Surrogate-model predictions for materials that may not exist (not calculations):

[ML-r2SCAN] strontium palladium antimonide SrPdSb2 (Cmcm, #63): plasma frequency = 4.09 eV
[ML-r2SCAN] V2MoRh9 (R3m): plasma frequency = 4.57 eV